Neural-network predictions for known or invented materials.

Formula; Space group; Functional; Hole mass [m_e]
Sn2H6O6S2Zn; Cc; ML-r²SCAN+rVV10; 6